# Output of a DFT surrogate for real and hypothetical materials

Calculations on Zr3O [Cmcm, No. 63] with ML-r2SCAN yield a resistivity ρ at 300 K of 50 μΩ·cm. With ML-PBEsol + SOC, we obtain for LaIr3As2 [P6/mmm] a resistivity ρ at 300 K of 64 μΩ·cm. Calculations on HgThN [P4/nmm, No. 129] with ML-r2SCAN yield a resistivity ρ at 300 K of 34.9 μΩ·cm. With ML-PBEsol, we obtain for Ni8ZnSi2 [C2/m, No. 12] a resistivity ρ at 300 K of 15.1 μΩ·cm.